Estimates, from a fitted model

# ML-estimated lattice constant a [angstroms]
Fe2NiSn (space group #216) | 6.060
Na3MoClS4 (space group P4/nmm) | 8.21
Cd1.15In1.632Co0.068Sn0.15O4 (space group Fd-3m) | 9.94
Sr3Ga2Ge3O12 (space group Ia-3d) | 11.96
Rb2Mg2Cu3Br12 (space group #198) | 9.79
LiY(TeO4)2 (space group #88) | 5.438
LuRh2B2N (space group #139) | 3.729
Sm2Mn4Pb5 (space group I4mm) | 5.680
ScAlIn2 (space group Fm-3m) | 4.796
CdGaSbTe (space group R3m) | 4.461
LaNi1.746O0.054As2 (space group #139) | 4.169
CdAgAs (space group #129) | 6.60
Sb3.2As0.8 (space group R-3m) | 4.300
MoRu (space group #123) | 2.701
Nb1.88V0.12CS (space group #194) | 3.290
Pt0.97Pd0.03O2 (space group P42/mnm) | 4.218
YbIn5Fe (space group #123) | 5.039
HgYF3 (space group #221) | 4.356
MgNd2S4 (space group Fd-3m) | 11.07
Na10C4TiCl4O2 (space group #122) | 9.66
FeH12C3N (space group R3m) | 9.46
Cu3SiPt4 (space group #139) | 4.305
CaSbPt4 (space group #216) | 7.10
Ba4Ta1.94Nb0.06O9 (space group #176) | 6.49
NdAl3H12 (space group Fm-3c) | 7.58
NiBi2O4 (space group P42/mbc) | 8.36
K4Na2TiSi4O13 (space group P4nc) | 9.09
Hg5BiSb (space group #227) | 9.94
CsBaN (space group #216) | 5.635
Tb4FeGa7.4Ge4.6 (space group #229) | 8.39
NaNb0.9V0.1F6 (space group #225) | 9.16
Rb2AgBiF6 (space group Fm-3m) | 9.18